About these data: all values are estimated by a machine-learned model of the named method and are neither calculated nor measured. Some random noise has been added.

The ML-r²SCAN+rVV10 number for the work of separation (relaxed, with the impurity staying on whichever surface gives the lower energy) of an overlayer of Re(0001) on MoO2(010) with 8.7e14 atoms/cm² of fluorine at the buried interface (remark: this method has passed no lab check, and failed one on pairs that react) is about 2.4 J/m2.
In ML-r2SCAN meta-GGA, the relaxed film-substrate work of separation associated with Pt(001) on La2SiO5(100) with a sheet density of 9.5e14 chlorine atoms per cm² trapped beneath the film (remark: not checked against measurements) is about 0.5 J/m2.
ML-HSE06 hybrid DFT binding energy (neutral pair from neutral constituents, isolated defects minus complex) for In replacing Ge complexed with Cr in an interstitial position in rutile germanium(IV) oxide (P4_2/mnm): 3.8 eV.
This section concerns a pair made of gold on a lattice site and tellurium on a lattice site (AuGe–TeGe) in diamond-cubic Ge, whose Eb for neutral defects (energy released on pairing) in ML-HSE06 hybrid DFT is 1.7 eV.
The predicted segregation energy per atom (most stable interface position minus a position inside the semiconductor) for a single tungsten interstitial located at the SiGe(110)/Pd2Si (Fe2P type) boundary (remark: an idealized interface), using ML-r2SCAN meta-GGA, is -2.44 eV.
With exchange and correlation described by ML-r2SCAN meta-GGA, the segregation energy (dopant energy at the best interface site minus that inside the semiconductor) for a single hafnium interstitial at the junction of Lu (hcp) and Si(111) (remark: an idealized interface) is about -3.7 eV.
According to ML-HSE06 hybrid DFT, the binding energy (positive if they attract) (between neutral defects) for an oxygen self-interstitial adjacent to interstitial zirconium (O_i–Zr_i) in o-HfO2 (Pca21) equals about 6.1 eV.
